Q: What does ML-r2SCAN give for Co2Cu4SbPd7Au (space group P2/m)?
A: The Fermi-level spin polarization is -33 %.

Q: What does ML-r2SCAN give for B2Mg2O5 (space group Pnma)?
A: The integrated molar absorption coefficient of the strongest IR band is 1605 km/mol.

Task: estimate the ML-r²SCAN with spin–orbit coupling result for HgInGaSe4 (space group I-4).
Answer: conduction-band spin splitting Δc 0.0 meV

Task: estimate the ML-r2SCAN result for a (001)-oriented Sr2AlO3F surface (space group P4/nmm) (from the bulk band edges).
Answer: electron affinity -0.42 eV